# Properties predicted by machine learning for real and hypothetical materials (not simulated directly)

ML-r²SCAN+rVV10 predicts that amorphous Hf0.63Y0.22Mg0.09Al0.06Ox (remark: a learned potential made the glass) has a mass density of 7.88 g/cm^3.

ML-r²SCAN+rVV10 with HSE06 band edges predicts that C replacing As (C_As) in LiCdAs (No. 129) (remark: further charges may be stable) has an acceptor ionization energy (0/1-) of 0.02 eV.

ML-HSE06 hybrid DFT predicts that Eu2ScMoO6 (P21/c) has a predicted band-gap energy of 0.12 eV.

ML-r²SCAN+rVV10 predicts that amorphous Mg0.54B0.41P0.05Ox (remark: a learned potential made the glass) has an E of 91 GPa.

ML-r²SCAN+rVV10 gives a neutral monovacancy (Vac_Ga) in gallium (Ga) (No. 12) (Ga-rich growth conditions) a defect formation energy of 0.63 eV.

ML-r2SCAN meta-GGA predicts that AlIn8Ga5Si5Sn (R3m) has a formation energy of 0.04 eV per atom.

ML-r2SCAN meta-GGA gives amorphous Ge22Se71Te7 (remark: a learned potential made the glass) an ε(0) of 8.8.

ML-r²SCAN with HSE06 band edges predicts that N replacing O (N_O) in GaScO3 (No. 33) (remark: further charges may be stable) has a trap level Et − Ev (1+/0) of 1.59 eV.

ML-r²SCAN+rVV10 gives monolayer SnS on PtTe2 an unrelaxed W_sep of 0.36 J/m^2.

ML-r²SCAN+rVV10 with HSE06 band edges gives Ga2AsP(100) [P-4m2] [zincblende (110)] with a GeO2(100) [P4_2/mnm] overlayer a ΔEv (GeO2 relative to Ga2AsP) of -3.24 eV.

ML-r²SCAN+rVV10 predicts that sodium orthotitanate (Na4TiO4) (No. 63) (remark: without LO-TO splitting) has a highest Γ-point phonon frequency of 788 cm-1.

ML-r2SCAN meta-GGA gives LuYNi2C2(101) surface (No. 47) a workfunction of 2.96 eV.

ML-r2SCAN meta-GGA gives CsNa7Al8Si8O32 (P1) a formation energy of -2.97 eV per atom.

ML-PBEsol with spin–orbit coupling predicts that iridium diselenide (IrSe2) (No. 58) has a bulk resistivity at room temperature of 60 uOhm cm.

ML-r2SCAN meta-GGA predicts that RuPt2(111) surface (No. 225) has a r²SCAN ΔE_ads(Cl) of -1.03 eV.

ML-r2SCAN meta-GGA predicts that Ga4As2O9(111) surface (No. 55) (from the bulk band edges) has a VBM depth below vacuum of 6.87 eV.